These calculated values have been blurred a little, so none is exact

## 4H-SiC in P6₃mc, S_C–Si_C pair
approximate hybrid DFT (HSE06) results
binding energy (positive if they attract) (Fermi level at the valence band's top): -0.34 eV